trigonal Ag<sub>2</sub>GaAl<sub>3</sub> (space group P-3m1)
functional: ML-r2SCAN
intraband plasma frequency: 7.92 eV

In<sub>0.0625</sub>Ga<sub>0.9375</sub>As<sub>0.6875</sub>P<sub>0.3125</sub>/Si<sub>0.5</sub>Ge<sub>0.5</sub>, pseudomorphic on Si<sub>0.25</sub>Ge<sub>0.75</sub>(001)
functional: ML-HSE06+SOC
remark: this method failed a lab check
hole barrier from In<sub>0.0625</sub>Ga<sub>0.9375</sub>As<sub>0.6875</sub>P<sub>0.3125</sub> into Si<sub>0.5</sub>Ge<sub>0.5</sub>: -0.25 eV

tetragonal Hf<sub>5</sub>Ti<sub>5</sub>Zn<sub>8</sub>Ni<sub>4</sub> (space group P4<sub>2</sub>/mmc)
functional: ML-r2SCAN
formation enthalpy: -0.30 eV/atom

In<sub>0.1875</sub>Ga<sub>0.8125</sub>As/GaAs<sub>0.3125</sub>P<sub>0.4375</sub>Sb<sub>0.25</sub>, pseudomorphic on GaAs(001)
functional: ML-HSE06+SOC
remark: this method failed a lab check
hole barrier from In<sub>0.1875</sub>Ga<sub>0.8125</sub>As into GaAs<sub>0.3125</sub>P<sub>0.4375</sub>Sb<sub>0.25</sub>: -0.08 eV

Hg<sub>0.375</sub>Cd<sub>0.625</sub>Te/CdS<sub>0.125</sub>Te<sub>0.875</sub>, pseudomorphic on CdTe(110)
functional: ML-HSE06+SOC
remark: this method failed a lab check
hole barrier from Hg<sub>0.375</sub>Cd<sub>0.625</sub>Te into CdS<sub>0.125</sub>Te<sub>0.875</sub>: 0.23 eV

triclinic Er<sub>2</sub>Be<sub>2</sub>SnO<sub>7</sub> (space group P1)
functional: ML-r2SCAN
hole effective mass: 4.4 m_e

tetragonal GaAlSb<sub>2</sub> (space group P-4m2)
functional: ML-r2SCAN
electronic part of the relative permittivity (ε<sub>el</sub>): 12.4

tetragonal Ga<sub>2</sub>CS (space group I-42d)
functional: ML-r2SCAN
predicted band-gap energy: 2.12 eV

triclinic MnCuH<sub>30</sub>C<sub>26</sub>N<sub>6</sub>O<sub>10</sub> (space group P-1)
functional: ML-r2SCAN+rVV10
hole effective mass: 20.1 m_e

ZnSiAsP (space group Cc), Ge on P's site
functional: ML-r2SCAN with HSE06 band edges
remark: further charges may be stable
(-/0) charge transition level above the VBM: 0.52 eV

cubic Cs<sub>2</sub>NaAmI<sub>6</sub> (space group Fm-3m)
functional: ML-r2SCAN+rVV10
electron effective mass: 3.6 m_e

Si(001)–TiC interface, with interfacial Bi
functional: ML-r2SCAN with HSE06 band edges
remark: this method failed a lab check
Φ<sub>Bn</sub>: 0.23 eV

monoclinic Ti<sub>2</sub>Se (space group P2<sub>1</sub>/m)
functional: ML-r2SCAN
shear modulus G: 61 GPa

1L HfSe<sub>2</sub>/Ru(0001) interface
functional: ML-r2SCAN+rVV10 with HSE06 band edges
remark: this method failed a lab check
Φ<sub>Bn</sub>: 0.26 eV

monoclinic HfTi<sub>3</sub>Rh<sub>14</sub>Au<sub>2</sub> (space group P2/m)
functional: ML-r2SCAN+rVV10
predicted band-gap energy: 0.00 eV

β-AlGaO<sub>3</sub>/β-Al<sub>0.25</sub>In<sub>0.25</sub>Ga<sub>1.5</sub>O<sub>3</sub>, pseudomorphic on β-Al<sub>0.75</sub>Ga<sub>1.25</sub>O<sub>3</sub>(010)
functional: an ML model of a dielectric-dependent hybrid+SOC
remark: this method failed a lab check
hole barrier from β-AlGaO<sub>3</sub> into β-Al<sub>0.25</sub>In<sub>0.25</sub>Ga<sub>1.5</sub>O<sub>3</sub>: -0.06 eV

monoclinic LiTiInCO<sub>6</sub> (space group C2/m), (001)-oriented surface
functional: ML-r2SCAN
valence band maximum below the vacuum level: 6.98 eV

monoclinic Ge<sub>3</sub>Cl<sub>8</sub> (space group P2<sub>1</sub>/c)
functional: ML-r2SCAN+rVV10
bulk modulus: 11.0 GPa

rhombohedral CuCrS<sub>2</sub> (space group R-3m), (11-23)-oriented surface
functional: ML-r2SCAN+rVV10
surface formation energy: 0.83 J m⁻²

V3Sb on GaN(000-1)
functional: ML-r2SCAN
interfacial energy σ: 0.93 J m⁻²

tetragonal Nb<sub>11</sub>Ir<sub>4</sub> (space group P4<sub>2</sub>/mnm), (310)-oriented surface
functional: ML-r2SCAN
work function Φ: 4.08 eV

Sr impurity in Ag at T = 850 K
functional: ML-r2SCAN
free energy change per solute atom on segregation from the bulk to grain boundaries: -0.84 eV

orthorhombic Ba<sub>2</sub>GeSe (space group Cmcm)
functional: ML-r2SCAN
bulk modulus: 34.0 GPa

BaNb2S6 (space group C2/c)
functional: ML-r2SCAN
bulk modulus: 41.3 GPa